Estimated by a model fitted to DFT

1. CuZn (110) bonded to KMgF3 (110): surrogate r²SCAN+rVV10 (remark: this method failed a lab check: a work of adhesion's change between two substrates) interfacial work of separation 0.43 J/m2
2. Pm-3m LaCd(110) on P63mc MoN(10-11): surrogate r²SCAN+rVV10 interfacial work of separation 2.67 J/m2